Estimates, from a fitted model

# ML-estimated Young's modulus [gigapascals]; ML-estimated rigidity modulus [GPa]; ML-estimated volume per atom V₀ [Å³]; ML-estimated bulk modulus K [GPa]; ML-estimated microhardness [GPa]
YbScCO5: 158 59 11.53 125 7.2
ErCo7Si5: 276 106 12.36 191 11.1
orthorhombic RbTe3H12N2 (space group Cmcm, #63): 13.8 5.5 16.29 10.1 1.04
GdSm4Si4: 115 47.5 23.9 75 4.54
GaN0.9999B0.0001: 290 121 11.46 207 15.7
SmSn8Ir2: 116 44.3 23.0 93 3.62
TaIn2SbO8: 220 85 11.96 194 8.9
ClPd: 31.4 11.6 20.4 35.2 1.11